ML-r2SCAN predicts that trigonal SnGaBaH (No. 156) has a splitting of the top two valence bands of 0.00 eV. ML-r2SCAN predicts that triclinic ZCTC (No. 2) has a splitting of the top two valence bands of 0.01 eV. ML-r2SCAN gives cubic InRbFr₂F₆ (No. 225) a splitting of the top two valence bands of 0.00 eV. ML-r2SCAN+rVV10 predicts that monoclinic YTl₂KBr₆ (No. 14) has a splitting of the top two valence bands of 0.00 eV.